Estimated by a model fitted to DFT

P63/mmc AuSn (10-11)/P42/mnm RuO2 (110)
functional: estimated r²SCAN+rVV10
work of separation: 1.8 J/m²